Surrogate-model predictions

crystal  space group  system  method  migration barrier [eV]
tetragonal SrTiO3  I4/mcm  diffusion of interstitial tungsten, q = +4  ML-predicted r²SCAN  2.56
GaSb  F-43m  Au migration by the interstitial mechanism, zinc-blende, charge -1  ML-predicted r²SCAN  0.67
zinc blende InP  F-43m  vacancy-assisted diffusion of substitutional chlorine on phosphorus sites, q = +1  ML-r²SCAN  2.2
GeO2  P42/mnm  Fe migration by the interstitial mechanism, rutile, charge 0  ML-predicted HSE06  0.33
InGaAs2  P-4m2  Au migration by the interstitial mechanism, ordered zinc-blende, charge -1  surrogate HSE06  0.61
garnet Y3Al5O12  Ia-3d  diffusion of interstitial vanadium, q = +5  ML-r²SCAN  1.48
zinc blende ZnSe  F-43m  diffusion of interstitial gallium, q = -1  surrogate HSE06  0.94
YF3  Pnma  Cu migration by the interstitial mechanism, orthorhombic, charge +1  ML-predicted HSE06  1.09
ordered zinc blende Si0.5Ge0.5  F-43m  diffusion of interstitial vanadium, q = +1  ML-HSE06  1.14
4H-SiC  P6_3mc  diffusion of interstitial manganese, q = 0  ML-estimated r²SCAN  2.47
ZnO  P63mc  N migration by the interstitial mechanism, wurtzite, charge +3  ML-predicted r²SCAN  1.38
zinc blende ZnTe  F-43m  diffusion of interstitial boron, q = 0  surrogate r²SCAN  0.69
α-quartz SiO2  P3_221  vacancy-assisted diffusion of substitutional arsenic on oxygen sites, q = -1  ML-estimated HSE06  4.9
polar orthorhombic HfO2  Pca2_1  diffusion of interstitial tungsten, q = +4  ML-r²SCAN  2.82
tetragonal ZrO2  P4_2/nmc  diffusion of interstitial silver, q = +2  estimated HSE06  1.57
θ-Al2O3  C2/m  diffusion of interstitial chromium, q = +1  surrogate r²SCAN  0.43
diamond-cubic C  Fd-3m  diffusion of interstitial zirconium, q = +1  ML-r²SCAN  2.37
cuprite Cu2O  Pn-3m  diffusion of interstitial antimony, q = +5  ML-predicted r²SCAN  1.57
orthorhombic Si2N2O  Cmc2_1  diffusion of interstitial sulfur, q = +1  estimated r²SCAN  0.75
wurtzite BeO  P6_3mc  diffusion of interstitial zirconium, q = +2  surrogate HSE06  1.98
Si  Fd-3m  Br migration by the vacancy mechanism, diamond-cubic, on Si's site, paired with a vacancy of Si, charge +2  estimated HSE06  2.13
wurtzite GaN  P6_3mc  diffusion of interstitial iodine, q = +1  ML-predicted HSE06  1.21